Machine-learning estimates, not calculations

ordered crystalline InGaZnO4, iodine interstitial migration, 1- charge state | ML-DFT (r2SCAN) | migration barrier 0.93 eV
m-HfO2, nickel–tungsten complex (Ni_i–W_Hf) | surrogate hybrid DFT (HSE06) (remark: shallow levels aren't counted) | transition level (-3/-4) above E_v 5.64 eV
zincite (ZnO), manganese–cobalt complex (Mn_i–Co_i) | ML-hybrid DFT (HSE06) (remark: shallow levels aren't counted) | triple donor level (+3/+2) above E_v 0.96 eV
monoclinic ordered Hf0.5Zr0.5O2 (Pc, monoclinic), silicon–carbon complex (SiHf–CHf), ordered alloy phase | estimated hybrid DFT (HSE06) (remark: shallow levels aren't counted) | transition level (+4/+3) above E_v 0.41 eV
4H-SiC, zinc–ruthenium complex (ZnC–RuSi) | ML-estimated hybrid DFT (HSE06) (remark: shallow levels aren't counted) | acceptor level (0/-1) above E_v 2.13 eV
cubic Sc2O3 (Ia-3, cubic), vacancy–scandium complex (VSc–ScO) | estimated hybrid DFT (HSE06) (remark: shallow levels aren't counted) | transition level (-3/-4) above E_v 5.5 eV
wurtzite AlN (P63mc), La on Al's site next to Zn on Al's site | ML-estimated hybrid DFT (HSE06) | E_bind for La_Al⁺¹ + Zn_Al⁰ -> (La_Al–Zn_Al)⁺¹ (positive means attraction) 0.49 eV
garnet Y3Al5O12, boron interstitial migration, 1- charge state | surrogate DFT (r2SCAN) | migration barrier 1.26 eV
zinc-blende GaAs (F-43m), interstitial Cl next to interstitial Li | ML-estimated hybrid DFT (HSE06) | E_bind for Cl_i⁺¹ + Li_i⁺¹ -> (Cl_i–Li_i)⁺² (positive means attraction) 0.01 eV
alpha-Al2O3 (R-3c), Sn on Al's site next to interstitial Cu | ML-hybrid DFT (HSE06) | E_bind for Sn_Al⁺¹ + Cu_i⁺² -> (Sn_Al–Cu_i)⁺³ (positive means attraction) -0.9 eV
wurtzite BeO, sodium–strontium complex (Na_i–Sr_Be) | ML-hybrid DFT (HSE06) (remark: shallow levels aren't counted) | double donor level (+2/+1) below E_c 9.22 eV
rock-salt MgO, germanium–chlorine complex (GeMg–ClO) | surrogate hybrid DFT (HSE06) | E_bind for neutral pair from neutral constituents (positive means attraction) 1.47 eV
c-BN, titanium–tin complex (TiB–SnB) | surrogate hybrid DFT (HSE06) (remark: shallow levels aren't counted) | donor level (+1/0) below E_c 1.75 eV
α-GaN, copper–tellurium complex (Cu_i–Te_N) | surrogate hybrid DFT (HSE06) | E_bind for Te_N⁺¹ + Cu_i⁻¹ -> (Te_N–Cu_i)⁰ (positive means attraction) 1.03 eV
zinc-blende CdTe, zirconium interstitial migration, 4+ charge state | ML-predicted DFT (r2SCAN) | migration barrier 1.45 eV
diamond-cubic Ge (Fd-3m, cubic), iron–arsenic complex (Fe_i–As_Ge) | surrogate hybrid DFT (HSE06) (remark: shallow levels aren't counted) | double donor level (+2/+1) below E_c 0.6 eV
GaP (F-43m), Ge migration by the interstitial mechanism, zinc-blende, charge +2 | ML-DFT (r2SCAN) | migration barrier 1.23 eV
α-quartz SiO2 (P3221, trigonal), iron–arsenic complex (Fe_i–As_Si) | ML-predicted hybrid DFT (HSE06) | E_bind for neutral pair from neutral constituents (positive means attraction) 2.34 eV
tetragonal SrTiO3, zirconium–chlorine complex (ZrTi–ClO) | estimated hybrid DFT (HSE06) | E_bind for Fermi level at the conduction band minimum (positive means attraction) -0.25 eV
c-Si, zinc–indium complex (ZnSi–InSi) | ML-estimated hybrid DFT (HSE06) (remark: shallow levels aren't counted) | acceptor level (0/-1) above E_v 0.51 eV
fluorite-type CaF2, chlorine–vacancy pair moving on the fluorine sublattice, 1+ charge state | ML-DFT (r2SCAN) | migration barrier 1.9 eV
cubic AlAs, nickel–copper complex (Ni_i–Cu_i) | ML-estimated hybrid DFT (HSE06) | E_bind for Cu_i⁻¹ + Ni_i⁰ -> (Cu_i–Ni_i)⁻¹ (positive means attraction) 0.38 eV
cuprite Cu2O, tin interstitial migration, 4+ charge state | ML-predicted DFT (r2SCAN) | migration barrier 1.05 eV
argutite (GeO2), phosphorus–aluminum complex (PO–AlGe) | ML-estimated hybrid DFT (HSE06) (remark: shallow levels aren't counted) | transition level (+4/+2) above E_v 1.39 eV